Estimates, from a fitted model

compound | ML-estimated enthalpy of formation ΔH_f [eV/atom]
TbGa6: -0.35
FeAg$_2$SnSe$_4$: -0.31
MnInI$_2$: -0.60
Mn$_2$Ag: 0.04
NbAl$_{0.7}$Cu$_{1.3}$: -0.26
Ge$_{0.99}$In$_{0.01}$ (space group Fd$\bar{3}$m): 0.01
Mg2CoSnN3: -0.54
PAgN$_2$: -0.23